Mg$_2$CdAs$_2$ (magnesium cadmium arsenide) (C2, monoclinic) | ML-HSE | estimated E$_g$: 1.30 eV
Sc$_{28}$GaNi$_7$Ag$_6$Pt$_{14}$ (I4/m, tetragonal) | ML-HSE | estimated E$_g$: 0.00 eV